Surrogate-model predictions

zinc blende InP (F-43m, #216), As(P)–C(i) center by surrogate HSE (remark: shallow levels aren't counted) -> transition level ε(0/+1) measured down from the CBM 0.74 eV
monoclinic ZrO2 (P21/c, #14), Ge(Zr)–Sb(Zr) center by ML-predicted HSE -> Eb for (Ge(Zr)-Sb(Zr))′ from Ge(Zr)× + Sb(Zr)′ (positive = bound) 0.35 eV
β-Ga2O3, K(Ga)–Mg(Ga) center by ML-estimated HSE -> Eb for Fermi level at the conduction band minimum (positive = bound) -0.72 eV
monoclinic HfO2 (P21/c), interstitial Cu next to interstitial Li by estimated HSE -> Eb for (Cu(i)-Li(i))′′ from Cu(i)′ + Li(i)′ (positive = bound) 0.32 eV